Estimates, from a fitted model

// GaTe2PO5: ML-estimated static dielectric constant is 14

ZnFeSiO₄(OH) — ML-estimated static dielectric constant: 9.8

entry: Mn₀.₄₆₈₃Ca₀.₀₂₄₇Fe₂.₄₇₃O₄ | ML-estimated dielectric constant | 19

material=BaSi₂(BiO₄)₂, property=ML-estimated static permittivity, value=31.9

Thanks — so RbNbP2O8 has an ML-estimated static dielectric constant of 9.4, right?